Surrogate-model predictions

[ML-HSE06] polar orthorhombic HfO2, single Hf vacancy next to the Hf vacancy: charge-conserving binding energy for v_Hf(-4) + v_Hf(-4) → v_Hf–v_Hf(-8) = -1.44 eV
[ML-predicted HSE06] 4H-SiC (space group P63mc), substitutional Al on the Si sublattice paired with substitutional As on the C sublattice: binding energy (positive if they attract) (Fermi level at the valence band's top) = 0.37 eV